These calculated values have been blurred a little, so none is exact.

Based on approximate DFT-r2SCAN, the strongest segregation energy for Rh in Cu at 750 K is estimated at -0.4 eV.
Density functional theory with approximate DFT-r2SCAN puts the strongest segregation energy for barium in copper at 650 K at -2.89 eV.
The strongest segregation energy obtained with approximate DFT-r2SCAN for bromine in molybdenum at 850 K is about -2.35 eV.
The approximate DFT-r2SCAN data give the strongest segregation energy for tantalum in palladium at 600 K as 0.0 eV.
When the Si impurity in HCP Co at T = 850 K is treated with approximate DFT-r2SCAN, the strongest segregation energy is about -0.28 eV.
The approximate DFT-r2SCAN functional places the strongest segregation energy for Tc in hcp Co at 400 K at about -0.14 eV.
The approximate DFT-r2SCAN value of the strongest segregation energy for the vanadium impurity in HCP Co at T = 850 K is -0.37 eV.
We report the approximate DFT-r2SCAN strongest segregation energy for mercury in molybdenum at 650 K as about -1.43 eV.
Applied to oxygen in aluminum at 850 K, approximate DFT-r2SCAN gives the strongest segregation energy as -0.23 eV.
For the F impurity in HCP Co at T = 550 K, the approximate DFT-r2SCAN strongest segregation energy is about -0.78 eV.
Approximate DFT-r2SCAN strongest segregation energy for ruthenium in tungsten at 700 K: about -1.72 eV.
What does approximate DFT-r2SCAN give for the strongest segregation energy of fluorine in molybdenum at 600 K? -3.13 eV.
Note that the approximate DFT-r2SCAN strongest segregation energy for Sc in Al at 600 K is -0.8 eV.
Q: What is the approximate DFT-r2SCAN strongest segregation energy for tungsten in cobalt at 800 K? A: about -0.8 eV.
The table lists the approximate DFT-r2SCAN strongest segregation energy for potassium in tantalum at 800 K as -2.2 eV.
We report the approximate DFT-r2SCAN strongest segregation energy for Sc in Al at 600 K as -0.76 eV.
Note that the approximate DFT-r2SCAN strongest segregation energy for copper in gold at 400 K is about 0.0 eV.
